Estimated by a model fitted to DFT

| Formula | Case | Theory | Binding energy (positive if they attract) (As_Hf(-2) + Co_i(0) → As_Hf–Co_i(-2)) [eV] |
|---|---|---|---|
| ferroelectric orthorhombic HfO<sub>2</sub> | arsenic–cobalt defect pair (As<sub>Hf</sub>–Co<sub>i</sub>) | surrogate HSE06 hybrid DFT | 1.35 |